Learned estimates of DFT results

At the ML-DFT-r2SCAN level, Gd8Nb3Sb2Au (space group Amm2, #38) shows a worst-axis ρ_0λ of 60 ×10⁻¹⁶ Ω m². At the ML-DFT-r2SCAN level, Sc7In6Cu27Ir2Rh2 (space group P2_1/m, #11) shows a worst-axis ρ_0λ of 31.7 ×10⁻¹⁶ Ω m². At the ML-DFT-r2SCAN level, Ni3Zn2Si (space group Cmmm) shows a worst-axis ρ_0λ of 10.1 ×10⁻¹⁶ Ω m². At the ML-DFT-r2SCAN level, Ti2Rh5ZnB2 (space group P4/mbm) shows a worst-axis ρ_0λ of 81 ×10⁻¹⁶ Ω m². According to ML-DFT-r2SCAN, ScAgSi (space group P63/mmc) has a worst-axis ρ_0λ of 35.9 ×10⁻¹⁶ Ω m². According to ML-DFT-r2SCAN, Ca2PtP3 (space group P2_1/c, #14) has a worst-axis ρ_0λ of 79 ×10⁻¹⁶ Ω m². At the ML-DFT-r2SCAN level, ScMgNi10 (space group Pbam, #55) shows a worst-axis ρ_0λ of 12.8 ×10⁻¹⁶ Ω m². At the ML-DFT-r2SCAN level, ScIr14Zn (space group P4/mmm, #123) shows a worst-axis ρ_0λ of 12.5 ×10⁻¹⁶ Ω m².